Estimates, from a fitted model

For each compound: ML-estimated lattice constant a [Å]; ML-estimated energy of formation [eV/atom]; ML-estimated bulk modulus [GPa]; ML-estimated volume per atom [Å^3]
Rb3AsS3 [P213] = 10.78 -1.11 16.4 32.2
cubic H₈Mg₂N₂O₁₂S₃ [No. 198] = 8.19 -1.45 39.6 9.53
hexagonal SrYbSi₂Fe₂O₂N₅ [No. 186] = 6.293 -1.53 130 12.77
tetragonal AuGa₃Eu [No. 107] = 4.388 -0.59 72 20.4
Ba2TiReO6 [Fm-3m] = 7.27 -2.87 162 13.00
trigonal GaBaKF₆ [No. 163] = 6.47 -3.45 42.3 15.58
hexagonal Sc₃YbSr₃O₉ [No. 185] = 7.36 -3.66 136 13.68
Ce2Si1.41Al0.5O4.59N3.5 [P-421m] = 8.27 -2.48 122 13.51